Task: estimate the ML-r2SCAN+rVV10 with HSE06 band edges result for Zr on Sb's site in Ca5Ga2Sb6 (Pbam) (in the growth that favours it most) (remark: further charges may be stable).
Answer: formation energy with Fermi level in mid gap 2.38 eV